orthorhombic ZrAsSe [Immm, orthorhombic] was studied in ML-r²SCAN, where its resistivity times mean free path along worst axis equals 240 ×10⁻¹⁶ Ω m².